Predictions of a model fitted to DFT for known or invented materials (not calculations).

ML-r2SCAN predicts that Nb3Ga16Ni9C14 (Pmmm) has a quasi-static Q_LSPR (−ε1/ε2) at 633 nm of 0.01.
ML-r2SCAN gives Nb3Zn (Pm-3n) a quasi-static Q_LSPR (−ε1/ε2) at 633 nm of 0.26.
ML-r2SCAN gives LaCu2Ga (R-3m) a quasi-static Q_LSPR (−ε1/ε2) at 633 nm of 0.59.
ML-r2SCAN gives Al2Zn3Ni5Au2 (P4/mmm) a quasi-static Q_LSPR (−ε1/ε2) at 633 nm of 0.62.
ML-r2SCAN+rVV10 predicts that Lu8V7InBi16 (C2/c) has a quasi-static Q_LSPR (−ε1/ε2) at 633 nm of 0.00.
ML-r2SCAN predicts that Ba4Cu12IrPt7 (I4/mmm) has a quasi-static Q_LSPR (−ε1/ε2) at 633 nm of 0.09.
ML-r2SCAN predicts that Mg4In2GaCu3Ag3S3 (C2/m) has a quasi-static Q_LSPR (−ε1/ε2) at 633 nm of 0.15.
ML-r2SCAN gives Zr4TiZn (P4/mmm) a quasi-static Q_LSPR (−ε1/ε2) at 633 nm of 0.17.
ML-r2SCAN+rVV10 predicts that HoNi2Ge2 (I4/mmm) has a quasi-static Q_LSPR (−ε1/ε2) at 633 nm of 0.07.
ML-r2SCAN predicts that Pd9In2Sb (P4/mnc) has a quasi-static Q_LSPR (−ε1/ε2) at 633 nm of 0.34.
ML-r2SCAN gives Au2CuSn (R3m) a quasi-static Q_LSPR (−ε1/ε2) at 633 nm of 0.91.
ML-r2SCAN+rVV10 gives AuSn2GeSe4 (P2/m) a quasi-static Q_LSPR (−ε1/ε2) at 633 nm of 0.02.
ML-r2SCAN predicts that Ta3Cu3Ge (Cmcm) has a quasi-static Q_LSPR (−ε1/ε2) at 633 nm of 0.04.
ML-r2SCAN predicts that Bi2Ag (Immm) has a quasi-static Q_LSPR (−ε1/ε2) at 633 nm of 0.94.
ML-r2SCAN predicts that PtCu5Al2 (P4/mmm) has a quasi-static Q_LSPR (−ε1/ε2) at 633 nm of 1.49.
ML-r2SCAN gives Ca9Y3In3Ga9Cu8 (C2/m) a quasi-static Q_LSPR (−ε1/ε2) at 633 nm of 0.30.